Estimates, from a fitted model

Columns: ML-estimated band gap [eV]; ML-estimated room-temperature thermal conductivity [W/(m K)]; ML-estimated elastic modulus [GPa]
Ag0.1Cs0.9SnI3 = 1.5 0.25 19
PdK2I6 = 1.1 0.69 13
Ti0.7Zr0.3O2 (Fm-3m) = 3.2 3.7 240
Sb2.52I0.48S2 = 1.3 0.9 36
Rb0.9Na2.1CeCl6 (Fm-3m) = 3.6 0.8 25
As2Se2.9S0.1 = 1.9 1.1 32
Re2In2SrO11 = 3.1 2.1 80
Sr0.5Li0.77Ga0.23C1.5N3 = 4.1 2.6 60
Ag2Zn0.68Cd0.32GeS4 = 2.4 0.60 54
AgHgAs0.8Sb0.2S3 = 1.9 0.32 35
Sb0.1As0.9Se2 = 1.6 1.0 26
Sn3Na2BaTe2S4 = 1.5 0.53 37
Cu2GaNbSe4 = 1.8 2.7 50
Sr1.7Ca0.3ScAsO6 = 4.3 3.4 220
Cl8Hg3S2Sb2 = 3.4 0.44 22
CdNaC3S3N3 (P21/c) = 3.8 1.5 18